Machine-learning estimates, not calculations

ML-HSE06 predicts that Ti substituting for C and Sn at a site normally held by Si side by side in 4H-SiC has a binding energy (positive if they attract) (between neutral defects) of 0.05 eV.
estimated HSE06 predicts that the W_Ga-V_P complex in 3C-GaP has a charge-conserving binding energy for W_Ga(+1) + v_P(+1) → W_Ga–v_P(+2) of 0.54 eV.
ML-HSE06 gives one H atom in an interstitial position directly beside the Zn_Sr substitutional defect in antiferrodistortive SrTiO3 a binding energy evaluated at mid-gap of 0.44 eV.
ML-estimated HSE06 predicts that the Al_N substitutional defect paired with Ta occupying one Al site at nearest-neighbour distance in wurtzite AlN has a stabilization energy of the pair in Al_N(-1) + Ta_Al(0) → Al_N–Ta_Al(-1) of 2.56 eV.
ML-predicted HSE06 gives Hf occupying one Ga site directly beside an extra F atom between lattice sites in wurtzite GaN (remark: shallow levels aren't counted) an energy of the +2/+1 transition above the valence band top of 0.21 eV.
ML-predicted HSE06 gives interstitial F next to interstitial vanadium (V, which isn't a vacancy) in rutile GeO2 in P42/mnm a pair binding energy (positive if bound) for (F_i-vanadium_i)[+2] formed from F_i[-1] + vanadium_i[+3] of 1.71 eV.
ML-predicted HSE06 gives a complex of a Ga atom occupying an Al site and Li on the Al site in α-Al2O3 in R-3c (remark: shallow levels aren't counted) a transition level above valence band (+1/0) of 0.76 eV.
ML-predicted HSE06 gives a silicon interstitial beside rhenium substituting for silicon in silicon a stabilization energy of the pair in Re_Si(0) + Si_i(-1) → Re_Si–Si_i(-1) of 2.51 eV.
ML-estimated HSE06 predicts that a Ti atom occupying a B site paired with a vacant B site in hexagonal BN has a charge-neutral pair binding energy of 4.37 eV.
ML-predicted HSE06 predicts that boron in place of one silicon atom paired with a nitrogen atom occupying a germanium site in zinc-blende SiGe in F-43m (an ordered alloy) (remark: shallow levels aren't counted) has a 0/-1 level, VBM-referenced of 0.75 eV.
ML-estimated HSE06 predicts that Ta at a site normally held by Zr immediately neighbouring a single Cu interstitial in monoclinic ZrO2 has a stabilization energy of the pair in Ta_Zr(0) + Cu_i(-1) → Ta_Zr–Cu_i(-1) of 0.38 eV.
ML-HSE06 predicts that substitutional Li on the Si site paired with the Mg-on-Si substitution at nearest-neighbour distance in sinoite (Si2N2O) has a reaction energy gain for Li_Si(0) + Mg_Si(-1) → Li_Si–Mg_Si(-1) of 1.78 eV.
surrogate HSE06 gives the first-neighbour pair formed by the F_i defect and one Zn atom in place of a host Ga atom in β-Ga2O3 a binding energy (positive if they attract) (Fermi level at the host's own trapped hole's level) of 0.17 eV.
ML-estimated HSE06 gives the K_Hf-La_Hf complex in monoclinic HfO2 (remark: shallow levels aren't counted) a -2/-4 ionization level above the VBM of 2.16 eV.
surrogate r2SCAN gives vacancy-mediated tungsten diffusion in In2O3 in Ia-3 (bixbyite, on In's site, paired with a vacancy of In, charge -2) a rate-limiting migration barrier of 3.1 eV.
ML-estimated HSE06 gives the Mg_Si-O_i pair in α-quartz SiO2 (remark: shallow levels aren't counted) a distance of the +2/+1 level below the conduction band of 6.8 eV.
surrogate HSE06 predicts that N at an interstitial site in the first coordination shell of N at a site normally held by O in rutile SnO2 has a binding energy (positive if they attract) (Fermi level at the conduction band's bottom) of 0.48 eV.
ML-estimated HSE06 predicts that Se on As's site next to interstitial Li in zinc-blende GaAs (remark: shallow levels aren't counted) has a position of the +2/0 level above the VBM of 1.2 eV.
ML-HSE06 predicts that Ga on W's site next to interstitial Li in bulk 2H-WSe2 has a binding energy of the complex formed via Ga_W(-1) + Li_i(+1) → Ga_W–Li_i(0) of 0.52 eV.
ML-HSE06 gives a Na atom at an interstitial site beside a K atom at an interstitial site in wurtzite ZnO in P63mc a neutral complex dissociation energy of -0.36 eV.
ML-estimated r2SCAN predicts that mobile interstitial Ti in the +4 charge state in ZnTe in F-43m (zinc-blende) has a hopping barrier for long-range diffusion of 1.52 eV.
ML-predicted HSE06 predicts that a H interstitial beside Sr replacing a Cd atom in zinc-blende CdTe (remark: shallow levels aren't counted) has a (+1/-1) level measured from the valence band maximum of 1.37 eV.
ML-predicted r2SCAN predicts that Al(i) in charge state +1 in HfZrO4 in Pc (ordered ferroelectric) has a migration energy of 2.02 eV.
surrogate r2SCAN gives Ta interstitial, q = +2 in litharge-type SnO an energy barrier for diffusion (excluding formation) of 1.1 eV.